# Machine-learning estimates

[ML-r2SCAN+rVV10 with HSE06 band edges] trigonal SiO₂(101̄0)/Nb₂O₅(001) heterojunction: valence band offset Ev(SiO₂) − Ev(Nb₂O₅) = -0.88 eV
[ML-r²SCAN] HfO₂ covered by CoCa (remark: a learned potential made the glass): rigid work of separation = 2.54 J m-2
[ML-r²SCAN] CdBi₂GeN₄ (space group I4̄2m, No. 121) (remark: without LO-TO splitting): highest optical phonon frequency at Γ = 709 1/cm
[ML-r²SCAN] Lu₃CdB₂ (space group P6₃/mmc, No. 194): ΔEf = -0.38 eV per atom